Machine-learning estimates, not calculations

Cd(0001) on SrVO3(110) (cubic perovskite structure) by ML-predicted r2SCAN+rVV10 (remark: this method has passed no lab check, and failed one on pairs that react) => work of separation 0.58 J/m²